Surrogate-model predictions.

| Compound | Symmetry | System | Theory | Result |
|---|---|---|---|---|
| monoclinic CePt2O6 | C2/c, monoclinic | at T = 300 K | ML-r2SCAN | isotopically pure lattice thermal conductivity 16 W/(m K) |
| LaZnAsC3N2 | P21 | - | ML-r2SCAN | mean lattice thermal conductivity with one isotope of each element at 300 K by the Boltzmann equation in r2SCAN 2.4 W/(m K) |